Estimates from a network trained on simulations for real and hypothetical materials.

According to ML-r2SCAN, triclinic Y(IO$_{3}$)$_{3}$ (space group P1, triclinic) (remark: without LO-TO splitting) has a maximum zone-center phonon frequency (no LO-TO splitting) of 845 1/cm.
At the ML-r2SCAN+rVV10 level, amorphous germanium titanium yttrium oxide (Ge$_{0.55}$Ti$_{0.25}$Y$_{0.2}$O$_{1.9}$) (remark: a learned potential made the glass) shows a dens. of 4.36 g cm⁻³.
According to ML-r2SCAN, amorphous Si$_{28.3}$Y$_{5.5}$La$_{2.9}$O$_{51.2}$N$_{12}$ (remark: a learned potential made the glass) has a ΔE$_{f}$ of -2.70 eV/atom.
At the ML-r2SCAN level, a tetragonal V$_{2}$CrIrN(211) slab (space group P4/mmm, tetragonal) shows a specific surface energy of 2.51 J/m².
According to ML-r2SCAN+rVV10 with HSE06 band edges, R-3m Ba2NF(01-12) on P63/m Si3N4(10-10) has a ΔE$_{v}$ (Ba$_{2}$NF relative to Si$_{3}$N$_{4}$) of 1.92 eV.
At the ML-r2SCAN with hybrid band edges level, the B$_{0.6}$Sc$_{0.4}$O$_{1.5}$–ML molybdenum disulfide interface (remark: a learned potential made the glass; this method failed a lab check) shows a ΔE$_{c}$ (B$_{0.6}$Sc$_{0.4}$O$_{1.5}$ relative to MoS$_{2}$) of 2.83 eV.
At the ML-r2SCAN+U level, the La_Sr + Sr_La antisite pair in monoclinic Sr$_{2}$LaUO$_{6}$ (space group P2$_{1}$/c, monoclinic) (charge: 0) shows a formation energy of a close antisite pair of 0.10 eV.
At the ML-r2SCAN with HSE06's shift level, amorphous silicon yttrium lanthanum oxide (Si$_{0.49}$Y$_{0.34}$La$_{0.17}$O$_{1.745}$) (remark: a learned potential made the glass; this method failed a lab check) shows a predicted Tauc gap of 6.31 eV.